In place of calculations or measurements, all entries below give a machine-learned model's estimate of what the named method would yield. Some random noise has been added.

This section concerns Co(0001) bonded to spinel-type MgGa2O4(001) with 5.8e14 atoms/cm² of H in between (remark: this method failed a lab check: a work of adhesion's change between two substrates), whose relaxed separation energy per unit area in estimated r2SCAN+rVV10 is 0.5 J/m².
The estimated r2SCAN impurity-modified work of separation for Pt(111) in contact with Ti-ended 211 MAX-type Ti2AlC(0001) across an interface containing an amount of Cl equivalent to 0.44 ML (remark: not checked against measurements) is about 0.15 J/m².
The relaxed film-substrate work of separation for Cu(001) on TaB(111) (CrB structure) with S impurities at 4.3e14 cm⁻² trapped beneath the film (remark: this method has passed no lab check, and failed one on pairs that react), according to estimated r2SCAN+rVV10, is 1.6 J/m².
The relaxed separation work (lower of the values for leaving the impurity on the film or on the substrate) obtained with estimated r2SCAN for the Ag(001)/rutile-type IrO2(101) stack with Si impurities at 1.0e15 cm⁻² between the layers (remark: not checked against measurements) is 1.54 J/m2.
Going by estimated r2SCAN, the relaxed work of separation (impurity left on the energetically preferred surface) for an interface holding 4.1e14 atoms/cm² of O between Pd(111) and Y2SiO5(001) (X2 oxyorthosilicate structure) (remark: not checked against measurements) should be about 0.74 J/m².
The table lists the estimated r2SCAN+rVV10 interfacial work of separation for Co(0001) on ZrO2(001) (baddeleyite structure) with 11.2 atoms/nm² of F trapped beneath the film (remark: this method failed a lab check: a work of adhesion's change between two substrates) as about 1.3 J/m2.
The predicted work of separation (relaxed, with the impurity staying on whichever surface gives the lower energy) for the Sn(100)/C54-type TiSi2(001) junction incorporating 5.1e14 atoms/cm² of C (remark: not checked against measurements), using estimated r2SCAN, is about 0.90 J/m2.
This section concerns Sn(100)/rock salt-type ZrN(110) with H at a coverage of 0.90 ML between film and substrate (remark: this method has passed no lab check, and failed one on pairs that react), whose relaxed work of separation (impurity left on the energetically preferred surface) in estimated r2SCAN+rVV10 is 0.85 J/m².
We report the estimated r2SCAN+rVV10 work of separation (relaxed, with the impurity staying on whichever surface gives the lower energy) for the Ag(111)/VN(001) (rock salt structure) interface after the addition of H at an areal density of 4.8 nm^-2 (remark: this method has passed no lab check, and failed one on pairs that react) as 1.23 J/m2.
The estimated r2SCAN number for the relaxed interfacial work of separation of Ca-ended orthorhombic perovskite-type CaSnO3(010) coated with Ag(111), with Zr at a coverage of 0.69 ML at the boundary (remark: not checked against measurements) is 2.22 J/m².
For the interface between Cr(110) and FeB-type TiB(101) containing a sheet density of 1.2e15 N atoms per cm² (remark: this method has passed no lab check, and failed one on pairs that react), the work of separation at the estimated r2SCAN+rVV10 level of theory is about 3.23 J/m².
